Within ML-r²SCAN+rVV10, amorphous Si54Se46 (remark: a learned potential made the glass) is found to have a modulus of elasticity in tension of 35 GPa.

Within ML-r²SCAN+rVV10, amorphous Te35Nb25Y25Al15 oxide (remark: a learned potential made the glass) is found to have a modulus of elasticity in tension of 73 GPa.

melt-quenched amorphous GaSbTe (atomic ratio Ga:Sb:Te = 3:20:77) was studied in ML-r²SCAN+rVV10 (remark: a learned potential made the glass), where its modulus of elasticity in tension equals 21 GPa.

melt-quenched amorphous GeAsS (atomic ratio Ge:As:S = 43:22:35) was studied in ML-r²SCAN+rVV10 (remark: a learned potential made the glass), where its modulus of elasticity in tension equals 39 GPa.

Within ML-r²SCAN+rVV10, amorphous Hf67Al18Ta15 oxynitride with 29% N (remark: a learned potential made the glass) is found to have a modulus of elasticity in tension of 159 GPa.

Within ML-r²SCAN+rVV10, melt-quenched amorphous GeSbTe (atomic ratio Ge:Sb:Te = 43:38:19) (remark: a learned potential made the glass) is found to have a modulus of elasticity in tension of 40 GPa.

Within ML-DFT (r2SCAN), a-FeLaTaSi (atomic ratio Fe:La:Ta:Si = 44:29:13:14) (remark: a learned potential made the glass; the modulus is about 15% above a fully relaxed glass's) is found to have a modulus of elasticity in tension of 61 GPa.

Within ML-r²SCAN+rVV10, melt-quenched amorphous P–In–Mg–O (16.2 at.% P, 13.8 at.% In, 4.5 at.% Mg and 65.6 at.% O) (remark: a learned potential made the glass) is found to have a modulus of elasticity in tension of 75 GPa.

Within ML-r²SCAN+rVV10, melt-quenched amorphous GeAsTeS (atomic ratio Ge:As:Te:S = 9:14:56:21) (remark: a learned potential made the glass) is found to have a modulus of elasticity in tension of 19 GPa.

melt-quenched amorphous Sn19.5In12.3Ga4.3O63.9 was studied in ML-r²SCAN+rVV10 (remark: a learned potential made the glass), where its modulus of elasticity in tension equals 121 GPa.

Within ML-r²SCAN+rVV10, amorphous Al60Si18La11Y11 oxide (remark: a learned potential made the glass) is found to have a modulus of elasticity in tension of 111 GPa.

melt-quenched amorphous SnGeSe (atomic ratio Sn:Ge:Se = 10:56:34) was studied in ML-r²SCAN+rVV10 (remark: a learned potential made the glass), where its modulus of elasticity in tension equals 47 GPa.

Within ML-r²SCAN+rVV10, melt-quenched amorphous TaAsSe (atomic ratio Ta:As:Se = 21:48:31) (remark: a learned potential made the glass) is found to have a modulus of elasticity in tension of 38 GPa.

a-InSiSb (atomic ratio In:Si:Sb = 65:15:20) was studied in ML-r²SCAN+rVV10 (remark: a learned potential made the glass), where its modulus of elasticity in tension equals 42 GPa.

amorphous Mo68W32 oxide was studied in ML-r²SCAN+rVV10 (remark: a learned potential made the glass), where its modulus of elasticity in tension equals 37 GPa.

Within ML-DFT (r2SCAN), a-TiTaMoW (atomic ratio Ti:Ta:Mo:W = 46:37:11:6) (remark: a learned potential made the glass; the modulus is about 15% above a fully relaxed glass's) is found to have a modulus of elasticity in tension of 107 GPa.